| Crystal | Theory | Remark | Ideal work of separation (W_sep) [J m-2] |
|---|---|---|---|
| P6_3/mmc Ti2AlC(0001) deposited on C2/c Nb2O5(100) | ML-r²SCAN+rVV10 | this method failed a lab check | 4.70 |
| P6_3/mmc Nb2GaC(0001) deposited on F-43m CdSe(110) | ML-r²SCAN+rVV10 | this method failed a lab check | 2.45 |